Surrogate-model predictions

When the nearest-neighbour pair of a single Al vacancy and a single Nb atom replacing Al in alpha-Al2O3 (R-3c) is calculated with ML-HSE06 (remark: shallow levels aren't counted), the charge transition level (-2/-3) below the conduction band minimum is 1.72 eV.

We ran estimated HSE06 on interstitial Mn as a nearest neighbour of the Al_Hf substitutional defect in monoclinic HfO2 (remark: shallow levels aren't counted) and found that its +1/0 thermodynamic level below the CBM is 2.58 eV.

When B on C's site next to Pt on C's site in 4H-SiC is calculated with ML-estimated HSE06 (remark: shallow levels aren't counted), the depth of the +3/+2 level below the CBM is 2.74 eV.

When a nitrogen interstitial beside tantalum replacing a gallium atom in zinc-blende GaAs is calculated with ML-predicted HSE06 (remark: shallow levels aren't counted), the ε(+1/0) measured down from the conduction band edge is 0.37 eV.

We ran estimated HSE06 on a single Mo atom replacing Sr with Mg at a site normally held by Sr as its nearest neighbour in tetragonal SrTiO3 (remark: shallow levels aren't counted) and found that its E_C − ε(+1/0) is 0.19 eV.

We ran ML-predicted HSE06 on Be at a site normally held by Zr directly beside the Cd_Zr substitutional defect in Hf0.5Zr0.5O2 in hafnia's polar orthorhombic form, with Hf and Zr in alternate (001) planes (remark: shallow levels aren't counted) and found that its energy of the -1/-2 transition below the conduction band bottom is 4.14 eV.

When a defect pair of vanadium on a lattice site and a vanadium interstitial in germanium is calculated with ML-predicted HSE (remark: shallow levels aren't counted), the transition level below conduction band (+1/0) is 0.36 eV.

We ran ML-HSE06 on a nearest-neighbor pair of a lithium interstitial and interstitial hydrogen in diamond cubic Si (Fd-3m) (remark: shallow levels aren't counted) and found that its E_C − ε(+2/0) is 1.05 eV.